Estimates, from a fitted model

# ML-estimated thermal conductivity [W/(m K)]; ML-estimated highest phonon frequency [cm-1]; ML-estimated formation enthalpy [eV/atom]; ML-estimated volume per atom [Å³]; ML-estimated incompressibility [GPa]
aluminum monosulfide: 11.6 478 -1.2 20.9 31.9
Yb6Ga2Os: 1.03 188 -0.40 26.0 49.4
GaFe0.4F0.6: 3.07 369 -1.2 14.07 91
RbGdCdS3: 1.25 306 -1.7 26.8 33.5
Cs2Hg4Cl7: 0.336 297 -1.2 31.8 15.2
Sn0.2Pb0.8O2: 9.9 686 -1.1 13.27 158
TiCoFe: 14.9 334 -0.33 12.68 179
Fe1.82Mg0.18SiO4: 2.94 966 -2.3 10.78 145
Sc0.33Yb1.67Si2O7 (C2/m): 4.04 1050 -3.5 12.36 153
MnAsS3: 2.80 410 -0.53 21.2 32.0
BaSi4O9: 2.82 1143 -3.2 12.45 124
Sb0.7As0.3: 8.9 184 -0.03 27.5 42.3
Ga2HgS3.94Se0.06: 1.47 376 -0.72 22.3 47.4
CuCr0.52Sn1.48S4: 1.08 376 -0.57 19.88 66
LaNiSO: 2.87 467 -2.2 16.37 93
La2.87Bi5Pb0.13O12: 1.05 655 -2.2 16.87 70
Ge3Bi4Se12: 0.71 259 -0.33 26.9 35.7
Cs5Co3As3Se10: 0.68 305 -0.77 32.3 17.3
LaTlO2: 1.80 415 -2.5 19.13 64
Ba3Y2Te6: 0.98 171 -1.8 37.4 33.5
Rb2NaGa3F12: 2.06 622 -3.1 14.27 44.6
NaYbTe2: 1.26 147 -1.4 30.5 35.6
Cr1.85CuSn0.15S4: 2.05 389 -0.78 17.24 95
FeGeH: 10.6 1002 -0.02 10.42 101